Estimates for ideal, clean interfaces

With ML-predicted r2SCAN+rVV10, we obtain for TiSi2(001) [Fddd] on tetragonal Ta4N5(100) a work of separation of 2.73 J/m².
With ML-predicted r2SCAN+rVV10, we obtain for rosiaite-type PbSb2O6(10-12) on cubic SrMnO3(100) a work of separation of 1.76 J/m².
Calculations on MAX-phase Zr2InN(0001) on β-Ag2MoO4(111) with ML-predicted r2SCAN+rVV10 (remark: this method failed a lab check: work of separation) yield a work of separation of 2.83 J/m².
With ML-predicted r2SCAN+rVV10, we obtain for P-3m1 PtS2(0001) on R-3m Ba2PCl(0001) a work of separation of 0.24 J/m².
With ML-predicted r2SCAN+rVV10, we obtain for zircon-type CaCrO4(100) on hexagonal CdSe(10-10) a work of separation of 0.34 J/m².
With ML-predicted r2SCAN+rVV10, we obtain for cubic SrTiO3(110) on cubic LaAlO3(110) a work of separation of 3.56 J/m².
Calculations on fcc Pt(111) on chalcopyrite CuBS2(110) with ML-predicted r2SCAN+rVV10 (remark: this method failed a lab check: work of separation) yield a work of separation of 1.73 J/m².
With ML-predicted r2SCAN+rVV10, we obtain for cubic PdCu3(100) on cubic MgS(100) (remark: this method failed a lab check: work of separation) a work of separation of 1.14 J/m².
With ML-predicted r2SCAN+rVV10, we obtain for 4H-CdBr2(0001) on rhombohedral RbYS2(0001) a work of separation of 0.23 J/m².
Calculations on C15 ScNi2(100) on hexagonal Pt2Ge(10-11) with ML-predicted r2SCAN+rVV10 yield a work of separation of 4.32 J/m².
With ML-predicted r2SCAN+rVV10, we obtain for Pm-3m ScPt3(110) on P-6m2 NbN(10-11) a work of separation of 4.47 J/m².
Calculations on α2-Ti3Al(10-10) on hexagonal LaCu2(0001) with ML-predicted r2SCAN+rVV10 yield a work of separation of 3.28 J/m².
With ML-predicted r2SCAN+rVV10, we obtain for tetragonal Zr2Si(001) on B2 TiTc(100) a work of separation of 4.75 J/m².
Calculations on orthorhombic CoGe2(110) on rhombohedral Y2C(0001) with ML-predicted r2SCAN+rVV10 yield a work of separation of 3.24 J/m².
With ML-predicted r2SCAN+rVV10, we obtain for Pbcn V2C(110) on I-42m Zr3GeO8(001) (remark: this method failed a lab check: work of separation) a work of separation of 2.82 J/m².
Calculations on rhombohedral Ti5Al2C3(0001) on tetragonal ZrAl3(101) with ML-predicted r2SCAN+rVV10 yield a work of separation of 3.53 J/m².